# Output of a DFT surrogate for real and hypothetical materials

Crystal, Space group, Method, Hole mass [m_e]
NH4InCl4, I41/a, ML-r2SCAN+rVV10, 9